Crystal  Space group  Theory  Static ε_r
KErTh2Te6  R-3m, #166  ML-r²SCAN and r²SCAN+rVV10  13.1
Na2Pb2S3  R-3m, #166  ML-r²SCAN+rVV10  65.5
GaAg4Hg4B3Te12  Pm, #6  ML-r²SCAN and r²SCAN+rVV10  15.6
BaIr2O4  I41/a, #88  ML-DFT-r2SCAN  13.4
TiPb2O4  P42/mbc, #135  ML-DFT-PBEsol  41.8
LiFeInWO6  P1, #1  ML-r²SCAN+U and HSE06  18.1
Ca3TiSi2O9  P-1, #2  ML-DFT-r2SCAN  13.9
Sr9LaYO12  P1, #1  ML-DFT-HSE06  18.2
Li2ThWN4  Pc, #7  ML-DFT-r2SCAN  14.8
Co(GdF4)F  C2/c, #15  ML-r²SCAN+U and HSE06  8.3
Sr3Ti2VO9  C2/m, #12  ML-r²SCAN+U and HSE06  118
CsYGeSe3  P21/m, #11  ML-DFT-r2SCAN  13.3
lanthanum orthovanadate (LaVO4)  I41/a, #88  ML-r²SCAN and HSE06  16.9
K3GdV2O8  P-3m1, #164  ML-DFT-r2SCAN  13.1
USi2Ge2MoO14  I212121, #24  ML-DFT-r2SCAN  7.4
Sc4Cd6In2Pb3S18  P2/c  ML-r²SCAN and r²SCAN+rVV10  30.8